Task: estimate the ML-r2SCAN+rVV10 result for an Au (001) coating on FeSi-type CoSi (110) (remark: this method failed a lab check).
Answer: effective work of adhesion min(W_sep, 2γ_metal) 2.57 J m-2